Estimates, from a fitted model

# ML-estimated E_g [eV]; ML-estimated linear thermal expansion coefficient [10⁻⁶/K]
K0.1Cs1.9Se, 3.12, 35.7
Sr2PtHf0.13Zr0.87O6, 2.55, 8.0
RbP3, 2.14, 29.9
Sr2ScVO6, 2.40, 9.4
P4Co, 0.25, 7.7
ScBN2, 3.22, 6.2
K3Ga3Ag3As4P, 0.98, 22.5
Ga2HgTe0.9Se3.1, 1.70, 9.0
Tl2Mg3Se4, 2.18, 16.1
orthorhombic TlRbSi2O5 (space group Pna2_1, #33), 4.74, 15.3
YbAuO3, 2.61, 8.4
Sn0.85Ge0.15NaPSe4, 1.92, 20.8
Ag8PtO6, 1.01, 12.1
Tb3In5O12, 3.53, 8.5
Zn0.8Mn0.2S, 3.47, 6.9
calcium sulfite, 5.92, 16.5